The (311) surface of VS2 (Fmm2) (from the bulk band edges) was studied in ML-r2SCAN+rVV10, where its ionization potential (IP) equals 5.9 eV.

Within ML-hybrid DFT (HSE06), AlLa3MgS7 (11-20) (P63, no. 173) (from the bulk band edges) is found to have an ionization potential (IP) of 4.8 eV.

Within ML-DFT (r2SCAN), the (010) surface of Y4N2Te2S (C2/m) (from the bulk band edges) is found to have an ionization potential (IP) of 3.9 eV.

Within ML-r2SCAN+rVV10, GaS6Y3 (110) (Cmc21, no. 36) (from the bulk band edges) is found to have an ionization potential (IP) of 6.1 eV.

The (102) surface of In2CS (I-42d) (from the bulk band edges) was studied in ML-DFT (r2SCAN), where its ionization potential (IP) equals 5.5 eV.

AgGaMg2S4 (001) (I-42m, no. 121) (from the bulk band edges) was studied in ML-hybrid DFT (HSE06), where its ionization potential (IP) equals 7.8 eV.

The (110) surface of In2Ti2S7 (C2/m) (from the bulk band edges) was studied in ML-DFT (r2SCAN), where its ionization potential (IP) equals 6.4 eV.

Within ML-hybrid DFT (HSE06), the (102) surface of CdGa2SiAs4 (I-42m) (from the bulk band edges) is found to have an ionization potential (IP) of 5.3 eV.

Within ML-r2SCAN+U, Mg5O8 (001) (C2/m, no. 12) (from the bulk band edges) is found to have an ionization potential (IP) of 6.0 eV.

Ga2O6SiZn (101) (P4/nmm, no. 129) (from the bulk band edges) was studied in ML-hybrid DFT (HSE06), where its ionization potential (IP) equals 8.3 eV.

Mn2P2Sr (10-12) (P-3m1, no. 164) (from the bulk band edges) was studied in ML-r2SCAN+rVV10, where its ionization potential (IP) equals 3.7 eV.

Within ML-hybrid DFT (HSE06), BiGaO3 (120) (Pbcm, no. 57) (from the bulk band edges) is found to have an ionization potential (IP) of 6.9 eV.

C28H26Mn2I4O10 (110) (P-1, no. 2) (from the bulk band edges) was studied in ML-hybrid DFT (HSE06), where its ionization potential (IP) equals 6.1 eV.

O4PtSr2 (111) (Cmce, no. 64) (from the bulk band edges) was studied in ML-r2SCAN+rVV10, where its ionization potential (IP) equals 3.6 eV.

AlTe2Tl (110) (I4/mcm, no. 140) (from the bulk band edges) was studied in ML-hybrid DFT (HSE06), where its ionization potential (IP) equals 4.5 eV.

B6Ca6GaGdO18 (10-11) (R-3, no. 148) (from the bulk band edges) was studied in ML-hybrid DFT (HSE06), where its ionization potential (IP) equals 7.4 eV.

Within ML-hybrid DFT (HSE06), B5F3O7Sn (010) (Cmc21, no. 36) (from the bulk band edges) is found to have an ionization potential (IP) of 8.4 eV.

Within ML-DFT (r2SCAN), cesium fluoride (111) (Fm-3m, no. 225) (from the bulk band edges) is found to have an ionization potential (IP) of 5.5 eV.

Within ML-hybrid DFT (HSE06), Ag2GeO2Se (100) (Cmc21, no. 36) (from the bulk band edges) is found to have an ionization potential (IP) of 6.2 eV.

Within ML-r2SCAN+rVV10, B4S13Sr7 (001) (C2/c, no. 15) (from the bulk band edges) is found to have an ionization potential (IP) of 5.4 eV.

Within ML-DFT (r2SCAN), the (110) surface of BiY(SeO3)Cl2 (P-1) (from the bulk band edges) is found to have an ionization potential (IP) of 7.2 eV.

Cu2O3Zr (010) (P21/c, no. 14) (from the bulk band edges) was studied in ML-hybrid DFT (HSE06), where its ionization potential (IP) equals 5.6 eV.

Bi2O5Sn (001) (Pnma, no. 62) (from the bulk band edges) was studied in ML-hybrid DFT (HSE06), where its ionization potential (IP) equals 5.8 eV.

FLiMgO4Ta2 (11-20) (P-6c2, no. 188) (from the bulk band edges) was studied in ML-hybrid DFT (HSE06), where its ionization potential (IP) equals 4.4 eV.

Within ML-hybrid DFT (HSE06), AlCuHg2Se4 (001) (I-4, no. 82) (from the bulk band edges) is found to have an ionization potential (IP) of 5.5 eV.

The (110) surface of Nd2NBr3 (Pbcn) (from the bulk band edges) was studied in ML-DFT (r2SCAN) (remark: 4f levels left out), where its ionization potential (IP) equals 6.4 eV.

Within ML-DFT (r2SCAN), B2Be3O6 (111) (P-1, no. 2) (from the bulk band edges) is found to have an ionization potential (IP) of 7.7 eV.

The (100) surface of Mn2ScO3F (P4/nmm) (from the bulk band edges) was studied in ML-hybrid DFT (HSE06), where its ionization potential (IP) equals 4.9 eV.

Within ML-DFT (r2SCAN), magnesium metagermanate (21-31) (R-3, no. 148) (from the bulk band edges) is found to have an ionization potential (IP) of 8.2 eV.

AlBa3Sb3 (100) (Cmce, no. 64) (from the bulk band edges) was studied in ML-r2SCAN+rVV10, where its ionization potential (IP) equals 3.5 eV.

B3O6Ti (201) (Pnma, no. 62) (from the bulk band edges) was studied in ML-hybrid DFT (HSE06), where its ionization potential (IP) equals 6.4 eV.

Within ML-DFT (r2SCAN), AuCaO6Se2 (11-1) (C2/c, no. 15) (from the bulk band edges) is found to have an ionization potential (IP) of 5.9 eV.